{"compound": "Rb9Yb4Fe2Bi6S14", "space_group": "C2/m", "method": "ML-r2SCAN meta-GGA", "formation energy with SOC [eV atom⁻¹]": -1.24}